## Sc₃SeBr₇ in P3m1
ML-DFT (r2SCAN) results
electronic permittivity by r2SCAN: 4.18

## Rb₂OsOCl₅ in I4mm
ML-PBE0 results
electronic permittivity: 2.95

## Sr₈O₇(O₂) in R3̄
ML-DFT (r2SCAN) results
electronic permittivity: 3.41

## LiSr₆La₂V₃O₁₆ in C2/m
ML-r²SCAN+U and HSE06 results
electronic permittivity: 4.37

## aluminum monoxide in R3̄m
ML-r²SCAN and r²SCAN+rVV10 results
electronic permittivity: 3.82

## MgAl₂SiN₄ in P4/n
ML-DFT (r2SCAN) results
electronic permittivity: 4.15

## Sc₄Ti₃O₁₂ in R3̄
ML-DFT-PBEsol results
electronic permittivity: 6.47

## Na₂BiSbO₆ in P2₁/c
ML-hybrid DFT (HSE06) results
electronic permittivity: 4.42

## Cs2AuBi in Cmcm
ML-hybrid DFT (HSE06) results
electronic permittivity: 7.04

## CaFe3O(PO4)3 in P21/m
ML-hybrid DFT (HSE06) results
electronic permittivity: 3.35

## Na₅Si₇As₇ in Imm2
ML-HSEsol results
electronic permittivity: 7.63

## MgBeS₂ in I4̄2d
ML-DFT (r2SCAN) results
electronic permittivity by r2SCAN: 4.39

## MgAg₂Br₂Cl₂ in C2/c
ML-DFT (r2SCAN) results
electronic permittivity: 3.61

## barium oxide in Fm3̄m
ML-HSE06, on the structure from r²SCAN+rVV10 results
electronic permittivity in HSE06: 3.76

## K₂ZrTeO₆ in P2₁
ML-DFT (r2SCAN) results
electronic permittivity: 3.64

## potassium peroxide in Immm
ML-hybrid DFT (HSE06) results
electronic permittivity: 2.28